ML-r²SCAN+U and HSE06 gives YBi7Au8O24 (Pm) an ε_inf of 6.1.
ML-r2SCAN gives orthorhombic Rb2Hg2ThSeS4 (Cmcm) a r2SCAN high-frequency relative permittivity of 5.1.
ML-r2SCAN gives triclinic Ca2Nb2O7 (calcium pyroniobate) (P-1) an ε_inf of 3.6.
ML-HSE06 predicts that triclinic KC4O3SF9 (P-1) has an ε_inf of 2.0.